Predictions of a model fitted to DFT for materials that may not exist (not calculations).

Pt3SnBi5 [P31m]; ML-DFT-r2SCAN; plasma energy ħω_p 4.17 eV
AlWMn<sub>2</sub>(111) slab [Fm-3m, no. 225]; an ML model of the study of adsorption in HSE06+D4 (starting from r2SCAN's structures); ΔE<sub>ads</sub> of Cl (HSE06-D4) -2.15 eV
Pd in the Rh matrix (T = 900 K); ML-DFT-r2SCAN; Gibbs free energy of grain boundary segregation -0.24 eV
PdMo<sub>7</sub>Ag<sub>3</sub>Ga<sub>2</sub>InSe<sub>22</sub> [I-4, no. 82]; ML-r2SCAN+rVV10; elastic shear modulus 18.5 GPa
Ag<sub>3</sub>Hf<sub>2</sub>Pr<sub>3</sub>C<sub>6</sub>O<sub>22</sub> [Cmce, no. 64]; ML-DFT-r2SCAN (remark: without LO-TO splitting); ω<sub>max</sub>(Γ) 1604 cm⁻¹
CuSr<sub>2</sub>Cl<sub>6</sub> [Cmce, no. 64]; ML-r2SCAN and HSE06; total (electronic + ionic) dielectric constant 7.5
amorphous Si12In74S14; ML-r2SCAN+rVV10 (remark: a learned potential made the glass); density 5.82 g/cm^3
Ca<sub>0.72</sub>B<sub>0.28</sub>O<sub>0.523</sub>N<sub>0.411</sub> glass; ML-r2SCAN+rVV10 (remark: a learned potential made the glass); formation energy -2.22 eV per atom